Rough figures, taken from calculations and perturbed at random

formula; space group; system; functional; remark; result
alpha-Al2O3; -; C_O-F_O pair; approximate HSE06; "C_O–F_O(+5) may not be converged; C_O–F_O(+4) may not be converged; the host may rearrange around C_O–F_O(+5)"; energy of the +5/+4 transition above the valence band top 1.11 eV
monoclinic ZrO2; -; Hf_Zr-V_O complex; approximate HSE06; -; ε(+2/+1) − E_V 3.95 eV
monoclinic HfO2; -; 1NN complex of Ti substituting for Hf with one O atom in an interstitial position; approximate HSE06; -; -2/-3 level, VBM-referenced 4.41 eV
alpha-quartz SiO2; P3221; C atom occupying an O site next to C substituting for Si; approximate HSE06; -; +2/+1 thermodynamic level (from VBM) 1.88 eV
h-BN; -; complex of a C_B substitution and a Mg atom occupying a B site; approximate HSE06; C_B–Mg_B(-2) has rearranged away from the named sites; thermodynamic 0/-2 level above the valence band 4.8 eV
zinc-blende InP; F-43m; S_P-Sn_In complex; approximate HSE06; -; thermodynamic +2/0 level above the valence band 1.21 eV
diamond cubic Si; Fd-3m; Zn on Si's site next to interstitial Li; approximate HSE06; -; 0/-1 charge-state transition energy above the VBM -0.1 eV
bixbyite Y2O3; -; 1NN complex of an interstitial H atom with a single N atom replacing O; approximate HSE06; "the host may rearrange around N_O–H_i(+5); N_O–H_i(+5) may not be converged"; transition level above valence band (+5/+4) 0.7 eV
HfZrO4; Pc; C_O-H_i complex, an ordered alloy; approximate HSE06; -; transition level above valence band (+3/+1) 3.27 eV
rock-salt MgO; -; V_O defect and the F-on-O substitution side by side; approximate HSE06; at or just beyond a band edge in HSE06; transition level above valence band (+1/0) 6.91 eV
4H-SiC; P63mc; complex of Ti at a Si site and interstitial O; approximate HSE06; -; location of ε(0/-2) above the valence band edge 2.69 eV
In0.5Ga0.5As, with In and Ga in alternate (001) planes (the real alloy is mostly random); -; one Sn atom in place of a host In atom with the In monovacancy as its nearest neighbour; approximate HSE06; Sn_In–v_In can rearrange into a lower defect; -1/-2 level, VBM-referenced 0.21 eV